Estimates for ideal, clean interfaces

With ML-estimated r2SCAN+rVV10, we obtain for a cubic YMg(100)/tetragonal SrWO4(101) junction (remark: this method failed a lab check: work of separation) an interfacial work of separation of 1.2 J/m².
With ML-estimated r2SCAN+rVV10, we obtain for a hexagonal SrPd5(11-21)/cubic Nb(110) junction an interfacial work of separation of 4 J/m².
Calculations on a hexagonal Zr5Ge3(10-10)/orthorhombic PtO2(010) junction with ML-estimated r2SCAN+rVV10 (remark: this method failed a lab check: work of separation) yield an interfacial work of separation of 5.9 J/m².
Calculations on P63/mmc Zr(0001) on P213 RhSi(111) with ML-estimated r2SCAN+rVV10 yield an interfacial work of separation of 4.8 J/m².
Calculations on a hexagonal GaN(10-10)/cubic RbI(100) junction with ML-estimated r2SCAN+rVV10 yield an interfacial work of separation of 0.7 J/m².
Calculations on a cubic YPt3(100)/cubic ScRh3(111) junction with ML-estimated r2SCAN+rVV10 yield an interfacial work of separation of 4.2 J/m².
Calculations on a rhombohedral Sb(01-15)/monoclinic MgV2O6(001) junction with ML-estimated r2SCAN+rVV10 (remark: this method failed a lab check: work of separation) yield an interfacial work of separation of 0.3 J/m².
Calculations on a hexagonal Mg(10-10)/orthorhombic YScO3(100) junction with ML-estimated r2SCAN+rVV10 (remark: this method failed a lab check: work of separation) yield an interfacial work of separation of 1.2 J/m².
Calculations on a tetragonal CuAl2(101)/cubic Co2MnGa(100) junction with ML-estimated r2SCAN+rVV10 yield an interfacial work of separation of 4 J/m².
Calculations on an orthorhombic CrB(010)/cubic GeTe(100) junction with ML-estimated r2SCAN+rVV10 (remark: this method failed a lab check: work of separation) yield an interfacial work of separation of 2.9 J/m².
With ML-estimated r2SCAN+rVV10, we obtain for a cubic AlP(110)/tetragonal RbAgO(110) junction an interfacial work of separation of 0.5 J/m².
Calculations on a cubic Co2FeAl(110)/cubic SrF2(110) junction with ML-estimated r2SCAN+rVV10 (remark: this method failed a lab check: work of separation) yield an interfacial work of separation of 0.7 J/m².